Surrogate-model predictions

| compound | space group | case | theory | result |
|---|---|---|---|---|
| cubic diamond (carbon) | - | Nb on a lattice site neighboring O in an interstitial position | ML-HSE06 | binding energy (positive if they attract) (Fermi level at the conduction band's bottom) 2.25 eV |
| calcium difluoride (CaF2) | Fm-3m | O incorporated on the F sublattice neighboring Sr incorporated on the Ca sublattice | estimated HSE06 | binding energy (positive if they attract) (O_F(+1) + Sr_Ca(0) → O_F–Sr_Ca(+1)) 0.28 eV |